{"formula": "amorphous Si74Ni23In3 oxynitride with 28% N", "xc": "ML-r²SCAN+rVV10", "remark": "a learned potential made the glass", "formation energy [eV/atom]": -2.2}